Calculated results with some random noise added

crystal; space group; system; theory; remark; result
BeO; P63mc; F interstitial [-1], wurtzite; approximate r2SCAN; -; long-range migration barrier (within the (0 0 1) plane) 0.73 eV
zinc-blende GaSb; -; Na on interstitial sites [+1]; approximate r2SCAN; -; activation energy for migration (in all three dimensions) 1.37 eV
zinc-blende BAs; -; Be substituting B and migrating via a B vacancy with charge -4; approximate r2SCAN; "The guest and the vacancy have formal charges of one sign, so they may repel, and be kept together only by the definition; In r2SCAN a form with the empty site further from the guest, or the host further rearranged, lies up to 0.3 eV below the lowest compact form; The r2SCAN search in 216 sites also met a path whose top is at only about 3.1 eV"; rate-limiting migration barrier (in all three dimensions) 3.86 eV
HfSiO4; I41/amd; interstitially diffusing Br carrying total charge -1, zircon-type; approximate r2SCAN; In r2SCAN a form with the displaced host atom further from the guest, or the host further rearranged, lies up to 1.1 eV below the lowest compact form; migration barrier (along [0 0 1]) 0.22 eV
Ga2O3; C2/m; Cl migration by the interstitial mechanism, β-phase, charge +1; approximate r2SCAN; -; migration barrier (along [0 1 0]) 0.59 eV
TaN; P-6m2; He migration by the interstitial mechanism, WC-type; approximate r2SCAN; -; energy barrier for diffusion (excluding formation) (along [0 0 1]) 1.3 eV
CdTe; F-43m; Li on Cd moving with a neighbouring V_Cd in charge state -3, zinc-blende; approximate r2SCAN; The guest and the vacancy have formal charges of one sign, so they may repel, and be kept together only by the definition; long-range migration barrier (in all three dimensions) 0.73 eV
Y3Al5O12; -; +2 state of S_O–V_O pair, garnet; approximate r2SCAN; -; activation energy for migration (in all three dimensions) 1.94 eV
bcc W; -; Co_W–V_W pair; approximate r2SCAN; -; rate-limiting migration barrier (in all three dimensions) 1.87 eV
InGaAs2; -; Ru_int carrying total charge +1, ordered zinc-blende, unpaired electrons: 1; approximate r2SCAN; The search reached its limit of time before it had tried every likely hop, so a lower path is likelier than usual; energy barrier for diffusion (excluding formation) (within the (0 0 1) plane) 0.18 eV
monoclinic ZrO2; -; Fe in interstitial configuration in the 0 charge state, unpaired electrons: 2; approximate r2SCAN; -; hopping barrier for long-range diffusion (within the (1 0 0) plane) 2.24 eV
fluorite CaF2; -; Si on interstitial sites in the +4 charge state; approximate r2SCAN; "8 of the search's elastic bands or relaxations gave no result, which could hide a lower path; r2SCAN's barrier changed by -0.53 eV from the smaller supercell to the larger, so it may not be converged in the cell's size; Not every hop of the path was converged in the final supercell; The lowest form's or the saddle's largest moves, in the smaller cell and then in HSE06, add up to over 0.8 Å, so HSE06's value is less sure"; hopping barrier for long-range diffusion (in all three dimensions) 2.17 eV
θ-alumina; -; interstitial vanadium diffusion, +3 charge state, unpaired electrons: 2; approximate hybrid DFT (HSE06); -; migration barrier (along [0 1 0]) 0.98 eV
Ir; Fm-3m; Pd(Ir) diffusing via V(Ir), fcc; approximate r2SCAN; -; energy barrier for diffusion (excluding formation) (in all three dimensions) 2.84 eV
hexagonal La2O3; -; Na_int in the +1 charge state; approximate r2SCAN; -; migration barrier (within the (0 0 1) plane) 1.83 eV
3C-SiC; -; La on interstitial sites [+3]; approximate r2SCAN; -; migration barrier (in all three dimensions) 3.36 eV
polar orthorhombic HfO2; -; Br interstitial with charge -1; approximate r2SCAN; In r2SCAN a form with the displaced host atom further from the guest, or the host further rearranged, lies up to 0.3 eV below the lowest compact form; energy barrier for diffusion (excluding formation) (along [0 0 1]) 1.69 eV
Au; -; interstitial B atoms, fcc; approximate r2SCAN; -; migration barrier (in all three dimensions) 0.6 eV
SnO2; -; interstitial Fe atom in the +2 charge state, rutile, unpaired electrons: 4; approximate HSE06; In r2SCAN, at the highest saddle, a mostly filled level lies 0.29 eV above the host's conduction edge, so with that method's gap the defect may not hold this charge there; migration barrier (along [0 0 1]) 0.07 eV
rhombohedral LiTaO3; -; interstitially diffusing Co in charge state +3; approximate r2SCAN; "At the highest saddle the closed shell isn't the lowest electronic state; If the spin changes on the way, to 2 unpaired electrons, the barrier in r2SCAN could be as low as 1.93 eV; If the spin changes on the way, to 2 unpaired electrons, the barrier in HSE06 could be as low as 1.76 eV; If the spin changes on the way, to 4 unpaired electrons, the barrier in r2SCAN in the smaller cell could be as low as 2.35 eV"; long-range migration barrier (in all three dimensions) 3.07 eV
bixbyite Y2O3; -; Ge atom at an interstitial site, q = 0; approximate HSE06; -; activation energy for migration (in all three dimensions) 1.23 eV
SrTiO3; I4/mcm; F_O with a neighbouring V_O in charge state +3, tetragonal; approximate r2SCAN; The guest and the vacancy have formal charges of one sign, so they may repel, and be kept together only by the definition; diffusion barrier (in all three dimensions) 0.14 eV
wurtzite ZnO; -; mobile interstitial La in the +3 charge state; approximate HSE06; In r2SCAN a form with the displaced host atom further from the guest, or the host further rearranged, lies up to 0.5 eV below the lowest compact form; rate-limiting migration barrier (in all three dimensions) 1.27 eV
Ru; P63/mmc; migration of interstitial hydrogen, hcp; approximate r2SCAN; -; hopping barrier for long-range diffusion (along [0 0 1]) 0.49 eV